{"formula": "CdAlSiAs3", "sg": "Cm", "xc": "ML-r²SCAN+rVV10", "bulk modulus [GPa]": 72}
{"formula": "C2H9InO2", "sg": "Cc", "xc": "ML-r²SCAN+rVV10", "bulk modulus [GPa]": 12}
{"formula": "Ba4Al2NiSb2Pd15", "sg": "R-3m", "xc": "ML-r²SCAN", "bulk modulus [GPa]": 91}
{"formula": "Sc4GeC2Bi", "sg": "P-6m2", "xc": "ML-r²SCAN", "bulk modulus [GPa]": 103}
{"formula": "In2Si3Te3AsSe", "sg": "F-43m", "xc": "ML-r²SCAN", "bulk modulus [GPa]": 34}
{"formula": "RbHgAuS2", "sg": "Cmme", "xc": "ML-r²SCAN+rVV10", "bulk modulus [GPa]": 27}
{"formula": "LuScAg8F14", "sg": "C2/m", "xc": "ML-r²SCAN", "bulk modulus [GPa]": 59}
{"formula": "Cs2ThCl8", "sg": "C2/m", "xc": "ML-r²SCAN+rVV10", "bulk modulus [GPa]": 14}
{"formula": "LiAlSi2C3", "sg": "P1", "xc": "ML-GGA-PBEsol", "bulk modulus [GPa]": 165}
{"formula": "Pd2CuAs2", "sg": "C2/m", "xc": "ML-r²SCAN", "bulk modulus [GPa]": 125}
{"formula": "Sc6Fe2CoC4N8", "sg": "P-1", "xc": "ML-r²SCAN", "bulk modulus [GPa]": 166}
{"formula": "SrCaAlF7", "sg": "P-1", "xc": "ML-r²SCAN+U", "bulk modulus [GPa]": 71}
{"formula": "La2Ta2O7Br2", "sg": "C2/m", "xc": "ML-r²SCAN", "bulk modulus [GPa]": 87}
{"formula": "Nd3Tl5", "sg": "Cmcm", "xc": "ML-r²SCAN", "bulk modulus [GPa]": 57}
{"formula": "NiMn6Sb", "sg": "P4/mmm", "xc": "ML-r²SCAN", "bulk modulus [GPa]": 85}
{"formula": "KSc(TeO4)2", "sg": "C2/m", "xc": "ML-r²SCAN+rVV10", "bulk modulus [GPa]": 46}
{"formula": "SmNbB4", "sg": "P6/mmm", "xc": "ML-r²SCAN", "bulk modulus [GPa]": 221}
{"formula": "B3As2P", "sg": "Imm2", "xc": "ML-r²SCAN", "bulk modulus [GPa]": 152}
{"formula": "Y8Zn3CoB8", "sg": "Cmmm", "xc": "ML-r²SCAN", "bulk modulus [GPa]": 93}
{"formula": "Zr2ScCuS4O4", "sg": "C2/c", "xc": "ML-r²SCAN", "bulk modulus [GPa]": 107}
{"formula": "Y2LaMg3", "sg": "P4/mmm", "xc": "ML-r²SCAN", "bulk modulus [GPa]": 40}
{"formula": "La2RhCuZn4", "sg": "Amm2", "xc": "ML-r²SCAN", "bulk modulus [GPa]": 77}
{"formula": "Li7YGa15Te9Se21", "sg": "R-3m", "xc": "ML-r²SCAN+rVV10", "bulk modulus [GPa]": 28}
{"formula": "BaHo2CuO5", "sg": "Pnma", "xc": "ML-r²SCAN", "bulk modulus [GPa]": 138}